Formula  Symmetry  Functional  Remark  Result
glassy niobium zirconium germanium hafnium oxide (Zr/(Nb+Zr+Ge+Hf) = 0.31, Ge/(Nb+Zr+Ge+Hf) = 0.21, Hf/(Nb+Zr+Ge+Hf) = 0.13)  -  ML-r2SCAN  a learned potential made the glass  total dielectric constant (electronic + ionic) 17.7
AuIn2(111)–1L ZrS3 interface  -  ML-r2SCAN+rVV10  -  unrelaxed interfacial cleavage energy 0.45 J m⁻²
LaNb3Tm3  R3m  ML-r2SCAN  -  formation energy per atom 0.10 eV/atom
NaGaO2  Pna21  ML-r2SCAN  -  bulk modulus K 80 GPa
glassy YHfTaTiON (13.9 at.% Y, 11.7 at.% Hf, 8.8 at.% Ta, 2.2 at.% Ti, 48.8 at.% O and 14.6 at.% N)  -  ML-r2SCAN  a learned potential made the glass  predicted gap with tail states 2.90 eV
Sc2BeN  Cmcm  ML-r2SCAN  -  free-carrier plasma frequency 3.01 eV
BeS(110) (F-43m) with an In(101) (I4/mmm) overlayer  -  ML-r2SCAN+rVV10  this method failed a lab check  ideal work of separation 0.31 J m⁻²
As2Te3(001) (C2/m)/CuBSe2(110) (I-42d) junction  -  ML-r2SCAN+rVV10 with HSE06 band edges  -  VBO (As2Te3 relative to CuBSe2) 0.46 eV